# A fitted model's guesses for real and hypothetical materials

crystal & method & areal energy density of the interface [J/m^2] \\
\hline
ScZn on InAs(001) & ML-r2SCAN & -0.70 \\
ScPd–AlGaAs₂ (110) interface & ML-r2SCAN & 0.10 \\
TaNi₃–Si (110) interface, with segregated Pd & ML-r2SCAN & 0.06 \\
Sn on Cd2SeTe(001) & ML-r2SCAN & 0.33 \\
ScAu–BeTe (001) interface & ML-r2SCAN & 0.03 \\
NbO on Si(111), with segregated As & ML-r2SCAN & -0.40 \\
CuS–Ge (001) interface & ML-r2SCAN & 0.33 \\
Pd₃Pb–Ga₂AsP (110) interface & ML-r2SCAN & 0.29 \\
TiNi₃–SiGe (001) interface & ML-r2SCAN & 0.73 \\
V₃Sb–AlGaN₂ (101̄0) interface & ML-r2SCAN & 1.58 \\
Cr₃Si–BAs (001) interface & ML-r2SCAN & 2.16 \\
MnSi–diamond (110) interface & ML-r2SCAN & 4.50 \\